Estimated by a model fitted to DFT

Task: estimate the ML-estimated r2SCAN+rVV10 result for RbLaO2(10-14) grown on Na3OCl(110).
Answer: work of separation W_sep 0.8 J/m^2

Q: What does ML-estimated r2SCAN+rVV10 give for Cu2SiS3(010) grown on CaO(100)?
A: The work of separation W_sep is 0.8 J/m^2.

Task: estimate the ML-estimated r2SCAN+rVV10 result for CrO2(110) grown on LaCuO2(01-12) (remark: this method failed a lab check: work of separation).
Answer: work of separation W_sep 1.7 J/m^2

Task: estimate the ML-estimated r2SCAN+rVV10 result for Pm-3m TmAu(110) on R32 Ni3Se2(01-12).
Answer: work of separation W_sep 2.3 J/m^2

Q: What does ML-estimated r2SCAN+rVV10 give for CuPd(110) on SrF2(111) (fluorite structure) (remark: this method failed a lab check: a work of adhesion's change between two substrates)?
A: The work of separation W_sep is 0.6 J/m^2.

Q: What does ML-estimated r2SCAN+rVV10 give for Fe(100) grown on cubic CuI(100) (remark: this method failed a lab check: work of separation)?
A: The work of separation W_sep is 1.2 J/m^2.

Task: estimate the ML-estimated r2SCAN+rVV10 result for Fm-3m Al(110) on P-3m1 Rb2PtC2(10-10) (remark: this method failed a lab check: work of separation).
Answer: work of separation W_sep 0.3 J/m^2

Task: estimate the ML-estimated r2SCAN+rVV10 result for P63/mmc La(0001) on P42/mnm CrO2(100).
Answer: work of separation W_sep 3.9 J/m^2

Task: estimate the ML-estimated r2SCAN+rVV10 result for KMgH3(110) grown on MoO3(100).
Answer: work of separation W_sep 0.6 J/m^2

Task: estimate the ML-estimated r2SCAN+rVV10 result for Pd2Si(0001) grown on CaO2(001) (remark: this method failed a lab check: work of separation).
Answer: work of separation W_sep 1.9 J/m^2

Task: estimate the ML-estimated r2SCAN+rVV10 result for AlB2-type YSi2(11-20) grown on V3B4(112).
Answer: work of separation W_sep 2.7 J/m^2

Task: estimate the ML-estimated r2SCAN+rVV10 result for Au(001) on CaCO3(10−14) (calcite structure) (remark: this method failed a lab check: a work of adhesion's change between two substrates).
Answer: work of separation W_sep 0.6 J/m^2